The ML-estimated elastic constant C12 exhibited by Mg2 O1 is 51 GPa.
The material of interest, Mo3Sb5.9Te1.1, has an ML-estimated elastic constant C12 of 65 GPa.